Machine-learning estimates, not calculations

{"formula": "zinc-blende CdTe", "case": "F at a site normally held by Te adjacent to the C_Te substitutional defect", "xc": "ML-estimated HSE06", "binding energy (positive if they attract) (between neutral defects) [eV]": 1.31}
{"formula": "4H-SiC", "case": "Zn on C's site next to interstitial F", "xc": "surrogate HSE06", "stabilization energy of the pair in Zn_C(-2) + F_i(-1) → Zn_C–F_i(-3) [eV]": -0.47}